Machine-learning estimates, not calculations

formula  theory  work of interfacial separation [J m-2]
cubic VH₂ (111) deposited on tetragonal TaAs (101)  ML-r²SCAN+rVV10  2.31